Within ML-r²SCAN, the (110) surface of NbHfGe [P4/nmm] is found to have a work function of 3.92 eV.